Note: every value here is a machine-learned estimate of the named method's result; none was calculated or measured. Some random noise has been added.

[ML-predicted HSE06] The defect binding energy (pair and separate parts all uncharged, positive means bound) for Al substituting for La with the Ni_i defect as its nearest neighbour in La2O3 is 1.15 eV.
For the bulk-to-interface transfer energy (dopant energy at the best interface site minus that in the semiconductor) of the Zn-on-Si substitution at the interface between BaSi (relaxed from COD 2311051) and Si(001) (remark: an idealized interface), ML-predicted r2SCAN yields -2.3 eV.
Going by ML-predicted HSE06, the binding energy (cost of moving the two defects far apart, all species neutral) for zinc-blende ZnSe containing one Sr atom in place of a host Zn atom and Pd at a site normally held by Zn as nearest neighbours should be 0.8 eV.
With the ML-predicted HSE06 functional, the binding energy for a defect pair in rutile TiO2 with the Ti vacancy next to Ta on the Ti sublattice (remark: all defects neutral) works out to 2.8 eV.
[ML-predicted r2SCAN] The minimum segregation energy (interface minus semiconductor interior, at the most favourable site) for Mg at a site normally held by Si at the boundary between SiGe(001) and a film of Y3Si5 (AlB2 type with ordered vacancies) (remark: an idealized interface) is -1.9 eV.
Modelling As occupying one Ge site directly beside substitutional Na on the Ge site in GeO2 (P42/mnm) with ML-predicted HSE06, one finds that the association energy (energy released on pairing, with all species neutral) is about 3.8 eV.
For the first-neighbour pair formed by substitutional Be on the W site and Te on the Se sublattice in monolayer WSe2, the association energy (energy released on pairing, with all species neutral) at the ML-predicted HSE06 level of theory is about 0.67 eV.
Within ML-predicted r2SCAN+rVV10, the relaxed separation energy per unit area for the Au(111)/HfN(110) (rock salt structure) boundary decorated with a sheet density of 6.2e14 S atoms per cm² (remark: this method has passed no lab check, and failed one on pairs that react) comes to 0.58 J/m2.
